Surrogate-model predictions

{"formula": "orthorhombic BaPdS₂(110) on top of zircon-type TaBO₄(100)", "xc": "ML-predicted r2SCAN+rVV10", "work of separation [J m⁻²]": 0.65}
{"formula": "cubic LaSn₃(100) on top of cubic SrF₂(111)", "xc": "ML-predicted r2SCAN+rVV10", "remark": "this method failed a lab check: work of separation", "work of separation [J m⁻²]": 0.55}
{"formula": "P63/mcm Y5Si3(10-10) on Fd-3m LaMg2(110)", "xc": "ML-predicted r2SCAN+rVV10", "work of separation [J m⁻²]": 2.37}
{"formula": "P-6m2 NbN(10-10) on Pm-3m Na3OCl(100)", "xc": "ML-predicted r2SCAN+rVV10", "remark": "this method failed a lab check: work of separation", "work of separation [J m⁻²]": 1.5}
{"formula": "P63/mmc Cd(0001) on I41md NbAs(101)", "xc": "ML-predicted r2SCAN+rVV10", "work of separation [J m⁻²]": 1.52}
{"formula": "tetragonal CoSn₂(101) on top of cubic LaNi₂(100)", "xc": "ML-predicted r2SCAN+rVV10", "work of separation [J m⁻²]": 2.43}
{"formula": "monoclinic Ni₃Sn₄(100) on top of rhombohedral LaAlO₃(01-12)", "xc": "ML-predicted r2SCAN+rVV10", "remark": "this method failed a lab check: work of separation", "work of separation [J m⁻²]": 1.68}
{"formula": "cubic CoSi(111) on top of L21 Co₂MnAl(111)", "xc": "ML-predicted r2SCAN+rVV10", "work of separation [J m⁻²]": 4.56}